At the ML-r²SCAN level, BaPdGa4 in F-43m shows an E_form of -0.35 eV atom⁻¹. According to ML-r2SCAN+rVV10, C8H5F3OS in R-3c has an E_form of -0.39 eV atom⁻¹. According to ML-r²SCAN, YbThRe4Ge2O8 in #5 has an E_form of -2.04 eV atom⁻¹. At the ML-r²SCAN level, HfTi3Ir4GeSb3 in #115 shows an E_form of -0.85 eV atom⁻¹.